Calculated results with some random noise added

[approximate HSE06] bixbyite In2O3 (Ia-3), Zn on In's site next to interstitial F (remark: Zn_In–F_i(0) can rearrange into a lower defect; the host may rearrange around Zn_In–F_i(0); Zn_In–F_i can rearrange into a lower defect; F_i can rearrange into a lower defect): binding energy of the complex (positive means attraction) for (Zn_In–Fᵢ)× from Zn_In× + Fᵢ× = 0.41 eV
[approximate HSE06] theta-Al₂O₃, Al-site Si complexed with O-site N (SiAl–NO): charge-state transition level (+/0) referenced to the VBM = 1.27 eV
[approximate HSE06] m-HfO₂, Hf-site Ta complexed with Hf-site Ba (TaHf–BaHf) (remark: the host may rearrange around Ba_Hf(0)): binding energy of the complex (positive means attraction) for neutral defects = 3.93 eV
[approximate HSE06] zinc-blende ZnS, Zn-site vacancy complexed with a Zn-site vacancy (VZn–VZn) (remark: v_Zn–v_Zn(0) can rearrange into a lower defect; v_Zn–v_Zn can rearrange into a lower defect): binding energy of the complex (positive means attraction) for (V_Zn–V_Zn)× from V_Zn× + V_Zn× = 1.37 eV
[approximate HSE06] copper oxide (Cu₂O) (Pn-3m, cubic), Li hopping between interstitial positions, cuprite, q = +1: E_m (3D) = 0.15 eV
[approximate HSE06] wurtzite GaN, N-site C complexed with N-site C (CN–CN) (remark: C_N–C_N(+4) may not be converged; the host may rearrange around C_N–C_N(+4); the host may rearrange around C_N(+3)): binding energy of the complex (positive means attraction) for (C_N–C_N)•••• from C_N• + C_N••• = 2.71 eV
[approximate HSE06] hafnium zirconium oxide (HfZrO₄) (Pc, monoclinic), O-site vacancy complexed with Hf-site Ta (VO–TaHf), ordered alloy phase: charge-state transition level (-/2-) referenced to the VBM = 4.49 eV
[approximate HSE06] baddeleyite (ZrO₂), Zr-site Ti complexed with Zr-site Si (TiZr–SiZr) (remark: some electrons of Si_Zr–Ti_Zr(-2) may be the host's own): binding energy of the complex (positive means attraction) for (Si_Zr–Ti_Zr)′′ from Si_Zr′ + Ti_Zr′ = 0.41 eV
[approximate HSE06] beta-SiC, Si-site B complexed with Si-site B (BSi–BSi): binding energy of the complex (positive means attraction) for (B_Si–B_Si)× from B_Si× + B_Si× = 1.25 eV
[approximate HSE06] beta-Si₃N₄, Si on the N site complexed with Si on the N site (SiN–SiN): charge-state transition level (0/2-) referenced to the VBM = 5.09 eV
[approximate HSE06] Si-I, interstitial H complexed with a substitutional Bi impurity (Hᵢ–Bi_Si) (remark: at or just beyond a band edge in HSE06): charge-state transition level (2+/0) referenced to the VBM = 0 eV
[approximate HSE06] wurtzite ZnO (P6₃mc, hexagonal), Zn-site Na complexed with O-site F (NaZn–FO) (remark: a level of Na_Zn may be missing): binding energy of the complex (positive means attraction) for neutral defects = 3.25 eV
[approximate HSE06] diamond (C), vacancy (VC): charge-state transition level (+/0) under the CBM = 4.42 eV
[approximate r²SCAN] Au (Fm-3m, cubic), B hopping between interstitial positions, fcc: E_m (3D) = 0.45 eV
[approximate HSE06] cubic GaAs, Ga-site vacancy complexed with an As-site vacancy (VGa–VAs) (remark: v_As can rearrange into a lower defect; v_Ga can rearrange into a lower defect): binding energy of the complex (positive means attraction) for (V_As–V_Ga)× from V_As• + V_Ga′ = 2.27 eV
[approximate HSE06] ceria (CeO₂) (Fm-3m, cubic), O-site vacancy complexed with Ce-site Sc (VO–ScCe) (remark: the host may rearrange around Sc_Ce(+2)): binding energy of the complex (positive means attraction) for Fermi level at the host's own trapped hole's level = -0.09 eV
[approximate HSE06] tungstenite (WS₂) (P6₃/mmc, hexagonal), S-site N complexed with S-site C (NS–CS) (remark: C_S–N_S(-2) has its parts in two layers): binding energy of the complex (positive means attraction) for Fermi energy at the conduction band edge = -0.25 eV